# Learned estimates of DFT results for possibly hypothetical materials (not first-principles results)

compound	symmetry	system	theory	remark	result
HfPt2Al3	Pmc2_1	-	ML-r2SCAN	-	estimated band-gap energy 0.00 eV
rhombohedral PdCoO2(0001)/trigonal Ti6O(0001) junction	-	-	ML-r2SCAN+rVV10	this method failed a lab check	ideal work of separation (W_sep) 6.62 J/m²
I in the Cu matrix (T = 400 K)	-	-	ML-r2SCAN	-	ΔG_seg (bulk → GB) -1.32 eV
YW2	Fd-3m	(211) facet	ML-r2SCAN	-	WF 3.56 eV